Within ML-r2SCAN+U and HSE06, Sn2Sc2O7 (Fd-3m) is found to have a static dielectric constant of 26.0.